{"formula": "SrCoIn2Si", "sg": "I4mm", "xc": "ML-r²SCAN", "modulus of elasticity [GPa]": 95}
{"formula": "K5PtVO2", "sg": "P4/mmm", "xc": "ML-r²SCAN", "r²SCAN bandgap excluding SOC [eV]": 0.4}
{"formula": "CaU7V8Ru32", "sg": "Pmmm", "xc": "ML-r²SCAN", "maximum local spin magnetic moment μ_spin within a sphere [μB]": 0.9}
{"formula": "Sc3RuBr4", "sg": "P21/m", "xc": "ML-r²SCAN+rVV10", "saturation magnetization [T]": 0.02}